Output of a DFT surrogate:

- Co (P63/mmc), dilute Sc solute: ML-r²SCAN dissolution energy from the elemental solute 0.17 eV